Crystal	Symmetry	Functional	Electron band mass [m0]
NaWF6	P-1	ML-r2SCAN+U	22